Output of a DFT surrogate for possibly hypothetical materials (not first-principles results):

## Al₄As₂Se₃ (Cc, #9), at 300 kelvin
ML-r2SCAN results
isotopically pure lattice thermal conductivity: 13.7 W/(m K)